Estimated by a model fitted to DFT

[surrogate r2SCAN+rVV10] TaB(001) on top of TbHg(111): work of interfacial separation = 3.2 J/m^2
[surrogate r2SCAN+rVV10] cubic ZnS(110) on top of Sr₂GeSe₄(100): work of interfacial separation = 0.5 J/m^2
[surrogate r2SCAN+rVV10] tetragonal BaTiO₃(100) on top of Au₂O₃(110): work of interfacial separation = 2.1 J/m^2
[surrogate r2SCAN+rVV10] Fe₃C(010) on top of LaZn₅(112̄1): work of interfacial separation = 3.2 J/m^2
[surrogate r2SCAN+rVV10] Fe(100) on top of LaMg₃(110): work of interfacial separation = 2.8 J/m^2
[surrogate r2SCAN+rVV10] R-3 La4Ti3O12(10-14) on R-3m NaTmS2(10-14): work of interfacial separation = 0.9 J/m^2
[surrogate r2SCAN+rVV10] PrPt₂(111) on top of Fe₃Si(110): work of interfacial separation = 3.2 J/m^2
[surrogate r2SCAN+rVV10] TlAgTe(100) on top of trigonal SiO₂(101̄0): work of interfacial separation = 1.2 J/m^2